A fitted model's guesses for possibly hypothetical materials.

rhombohedral Ca3Sn5F12 (R-3m, #166) was studied in ML-HSE06, where its estimated band gap E_g equals 1.91 eV. Within ML-HSEsol, rhombohedral TlAg2RhBr6 (R-3, #148) is found to have an estimated band gap E_g of 2.33 eV.